Values estimated by a neural network (not calculations):

[ML-DFT (r2SCAN)] Zn₆Ga₁₆P₂Ir₈CN₃ in P1, #1: binding energy per atom relative to free atoms (SOC included) = 4.03 eV per atom
[ML-DFT (r2SCAN)] Ti₆Sb₉Pd₂₀ in R-3c, #167: binding energy per atom relative to free atoms (SOC included) = 4.28 eV per atom